Estimated by a model fitted to DFT

cubic In2O3, C_O-Y_In pair; ML-predicted HSE06; binding energy of the complex formed via C_O(+6) + Y_In(0) → C_O–Y_In(+6): -0.03 eV